Estimates, from a fitted model

# ML-estimated refraction index
Ba2Cu2TeI2O6 (P21/c): 2.04
BaRb2ZnV2O8: 1.82
Rb1.9K0.1PbO3: 1.91
RbLi2(OH)3: 1.52
Al0.78Ga0.22N: 2.14
PdKCl3: 1.90
ZnSr3O4: 1.91
SiClF: 1.65
Tl1.96Rb0.04Mn2S3O12: 1.70
barium orthogermanate: 1.84
CsAgC2N2: 1.52
Cs6Yb2Te3Cl24: 1.72
(NH4)2SnBr6: 1.82
NiBrCl: 2.06
Sn4Y2Ce4O17: 2.02
Cs2SO3: 1.62
InNa3SbCO7: 1.67
C6IrO6Rb3 (Pbcn): 1.69
Ba3Ge2Al3SbO14: 1.74
SnRbSbO5: 1.81
Hg3Li8CsBr12Cl3: 1.76
Rb2SrC2O6: 1.58
magnesium chloride fluoride: 1.56
CaK2F4 (I4/mmm): 1.37
Zn3Sn3Te3As2P6: 3.82
K2Ba2S3O12: 1.59
Ca3Cr2Ti3O12: 2.20
Ba2ErB2O6Cl: 1.76
H2O5TiZn2: 1.85
Mn3Ho4O12: 2.51
FeBa2P3O11: 1.71
Fe2In2La2Ba3S11: 2.53